Machine-learning estimates, not calculations

We ran estimated r2SCAN+rVV10 on P6<sub>3</sub>mc molybdenum mononitride (10-10)/P6<sub>3</sub>/mmc manganese bismuth (10-10) and found that its work of separation is 1.69 J m-2.
When Fm-3m nickel(100)/C2/m niobium diarsenide (10-1) is calculated with estimated r2SCAN+rVV10, the work of separation is 3.02 J m-2.